According to ML-DFT-r2SCAN, monoclinic Ca3MnSe4 in P2/c has a hole effective mass mh* of 2.04 m_e.

According to ML-DFT-PBEsol, the (0001) surface of Ti3NbAl2 in P-3m1 has a workfunction of 3.55 eV.

At the ML model of a learned potential level, amorphous GeSbSeS (atomic ratio Ge:Sb:Se:S = 30:19:23:28) shows a mass per unit volume of 4.29 g cm⁻³.

According to ML-r2SCAN+rVV10, Ba(110) on YTaO4(010) (M′-fergusonite structure) (remark: this method failed a lab check) has an interfacial cleavage energy of 0.81 J/m².

According to ML-r2SCAN+rVV10 with HSE06 band edges, R-3m RbDyO2(10-14) on C2/m As2Te3(001) (remark: 4f levels left out) has a valence band offset (RbDyO2 relative to As2Te3) of -1.62 eV.

According to ML-r2SCAN+rVV10, amorphous Sn48Ga28Te24 oxide (remark: a learned potential made the glass) has a density (d) of 5.94 g cm⁻³.

According to ML-r2SCAN with HSE06 band edges, a native platinum interstitial (Pt(i)) in orthorhombic ZrPt2SeO3 in C2221 (at the defect's most favorable μ limit) (remark: further charges may be stable) has a defect formation energy E^f for a mid-gap Fermi level of 2.93 eV.

At the ML-DFT-r2SCAN level, orthorhombic Y3Ir2Si3(130) in Cmcm shows a surface energy γ of 1.45 J/m².

At the ML-DFT-r2SCAN level, a neutral In vacancy in Hf2Ti4In2Co in P-3c1 (In-rich) shows a defect formation energy of 2.99 eV.

According to ML-DFT-r2SCAN, the (210) surface of ScMg in P4/mmm has a workfunction of 3.46 eV.

At the ML model of a dielectric-dependent hybrid + spin-orbit coupling level, a PbHfO3/La0.5Y0.5ScO3 heterostructure on a (001) SrTiO3 substrate (remark: this method failed a lab check) shows a valence band offset (PbHfO3 relative to La0.5Y0.5ScO3) of 0.79 eV.

At the ML-r2SCAN+rVV10 level, the NiAl (110)/fluorite-type CaF2 (110) interface (remark: this method failed a lab check) shows an interfacial cleavage energy of 0.61 J/m².

At the ML-r2SCAN+rVV10 level, monoclinic B2SeS2 in C2 shows a mean κ_lat at room temperature with no phonon–isotope scattering (r2SCAN phonon BTE) of 30.5 W m-1 K-1.

According to ML-HSE06 + spin-orbit coupling, a SiGe (Ge content 62.5%)/Si0.75Ge0.125Sn0.125 heterostructure on a (110) Ge substrate (remark: this method failed a lab check) has a valence band offset (Si0.375Ge0.625 relative to Si0.75Ge0.125Sn0.125) of 0.13 eV.

At the ML-RPBE level, monoclinic manganese diantimonide(20-1) in C2/m shows a RPBE-calculated nitrogen adsorption energy ΔE_N* of 1.15 eV.

According to ML-DFT-r2SCAN, orthorhombic RhCoCuAu in Pmmm has a bulk modulus of 186 GPa.

According to ML-DFT-HSE06, monoclinic Sr2Hf3O8(112) in C2/m (from the bulk band edges) has an E_vac − E_VBM of 7.33 eV.

According to ML-r2SCAN+rVV10, tetragonal Cs2SrP4O12 in I-4 has a G of 19.2 GPa.

At the ML-r2SCAN+rVV10 level, Cu3TaS4 (110) deposited on Al (111), lattice match 3 (remark: this method failed a lab check) shows a work of separation (WoS) of 0.94 J/m².

According to ML-DFT-r2SCAN, a neutral missing selenium atom (v(Se)) in monoclinic CsLiPdSe5 in P21/m (Se-rich) has a defect formation energy of 0.55 eV.

According to ML-r2SCAN+rVV10, monoclinic Ag5Se7 in C2/m has a bulk modulus of 44.9 GPa.

At the ML-DFT-r2SCAN level, MgPdAgIn in F-43m shows a Drude plasma frequency of 8.12 eV.

According to ML-r2SCAN+rVV10 with HSE06 band edges, monolayer MoTe2 on Re(0001) (remark: this method failed a lab check) has an electron injection barrier of 0.60 eV.

According to ML-DFT-r2SCAN, tetragonal La2Pt4InGe3 in P-4m2 has a Drude plasma frequency of 4.33 eV.